Surrogate-model predictions

- Fm-3m VH2(110) on C2/c LiTa3O8(110): surrogate r²SCAN+rVV10 (remark: this method failed a lab check: work of separation) work of separation 1.03 J/m²
- NbIr(101) on a Sn2S3(001) substrate: surrogate r²SCAN+rVV10 (remark: this method failed a lab check: work of separation) work of separation 2.08 J/m²
- CaZrO3(010) on a BaMoO4(001) substrate: surrogate r²SCAN+rVV10 work of separation 1.5 J/m²
- ScTaO4(110) on a Sr3SiO(100) substrate: surrogate r²SCAN+rVV10 work of separation 1.31 J/m²